# Properties predicted by machine learning for real and hypothetical materials

[ML-r²SCAN + spin-orbit coupling] H₁₀IMgSi₁₀ (space group I4/mmm, #139): conduction spin splitting = 0.0 meV
[ML-r²SCAN + spin-orbit coupling] K2Ru2S5 (space group Cmcm): conduction spin splitting = 0.0 meV